Approximate values from a learned model for materials that may not exist

(100) Ca2O5Mo surface [C2/m] by ML-r2SCAN => estimated Eg,surf 3.22 eV
(10-2) Tb2OS2 surface [P2_1/c] by ML-r2SCAN (remark: 4f levels left out) => estimated Eg,surf 2.82 eV
Np(P2Te6)2 [I41/a], (101) surface by ML-r²SCAN+rVV10 => estimated Eg,surf 0.72 eV
(101) TiBa2S4 surface [Pnma] by ML-r²SCAN+rVV10 => estimated Eg,surf 1.90 eV
Co(Ge4H6P8)(P3)2 [P-1], (01-1) surface by ML-r²SCAN+rVV10 => estimated Eg,surf 0.66 eV
(100) TaTiKO5 surface [Pnma] by ML-r²SCAN+U => estimated Eg,surf 3.41 eV
(210) AgSrSb surface [Pnma] by ML-r2SCAN => estimated Eg,surf 0.31 eV
(311) zinc sulfide surface [Fm-3m] by ML-r2SCAN => estimated Eg,surf 0.98 eV
(100) YAg3H6 surface [C2/m] by ML-r2SCAN => estimated Eg,surf 1.57 eV
MnS2 [Fd-3m], (110) surface by ML-r2SCAN => estimated Eg,surf 0.11 eV
PdAs2O6 [P-31m], (10-10) surface by ML-r2SCAN => estimated Eg,surf 0.97 eV
(010) Sn2Rb2O3 surface [Pnma] by ML-r2SCAN => estimated Eg,surf 2.40 eV